Machine-learning estimates, not calculations

ML-estimated HSE06 gives a complex of Nb on the Ga site and a Be interstitial in zinc-blende GaAs (F-43m) an association energy for Nb_Ga(0) + Be_i(+2) → Nb_Ga–Be_i(+2) of 0.5 eV. ML-HSE06 predicts that F on C's site next to Te on C's site in 4H-SiC has an equilibrium binding energy at the valence band's top of -1.64 eV. ML-predicted HSE06 predicts that Cl on O's site next to a vacancy of O in sinoite (Si2N2O) has an equilibrium binding energy at the valence band's top of -0.95 eV. ML-HSE06 predicts that a vacancy of Al next to interstitial Fe in θ-Al2O3 has a binding energy (positive if they attract) (v_Al(-3) + Fe_i(+1) → v_Al–Fe_i(-2)) of 3.06 eV. ML-HSE06 gives the nearest-neighbour configuration of Mn at an interstitial site and Mn at an interstitial site in silicon an energy released by the reaction Mn_i(+1) + Mn_i(+1) → Mn_i–Mn_i(+2) of 0.77 eV. ML-predicted HSE06 predicts that the nearest-neighbour pair of the Cu vacancy and the N_O substitutional defect in cuprite Cu2O has a pair binding energy (N_O(0) + v_Cu(0) → N_O–v_Cu(0)) of 1 eV. ML-HSE06 gives B on Ge's site next to N on O's site in quartz-type GeO2 a reaction energy gain for B_Ge(-1) + N_O(-1) → B_Ge–N_O(-2) of -1.34 eV. surrogate HSE06 gives the Ga_Zn-Se_Te complex in sphalerite ZnTe a neutral-state association energy of 0.15 eV. surrogate HSE06 predicts that Se on O's site next to interstitial F in wurtzite ZnO has a neutral complex dissociation energy of 0.65 eV. ML-predicted HSE06 predicts that the first-neighbour pair formed by the Sb_La substitutional defect and the Si_O substitutional defect in hexagonal La2O3 has a pair binding energy at total charge +8 of -0.77 eV. estimated HSE06 predicts that Zn on the Zr sublattice immediately neighbouring the In_Zr substitutional defect in HfZrO4 (Pc) (an ordered alloy) has a binding energy evaluated at the conduction band's bottom of -0.32 eV. ML-estimated HSE06 gives the C interstitial and Cd occupying one C site on neighbouring sites in diamond a fixed-charge binding energy for Cd_C(-2) + C_i(0) → Cd_C–C_i(-2) of 2.23 eV. ML-estimated HSE06 predicts that a nearest-neighbor pair of a strontium atom occupying a silicon site and a sulfur atom occupying an oxygen site in alpha-quartz SiO2 (P3221) has a binding energy of the neutral pair of 3.63 eV. ML-predicted HSE06 gives Y on Ga's site next to interstitial Ni in beta-Ga2O3 (C2/m) an equilibrium binding energy at the host's own trapped hole's level of 0.04 eV. ML-estimated HSE06 predicts that Sc substituting for Si next to a Cu atom at an interstitial site in hafnon, HfSiO4 has a binding energy of the +1 complex of 1.24 eV. estimated HSE06 gives C on In's site next to Hf on In's site in bixbyite In2O3 a charge-conserving binding energy for C_In(+2) + Hf_In(+1) → C_In–Hf_In(+3) of -0.13 eV.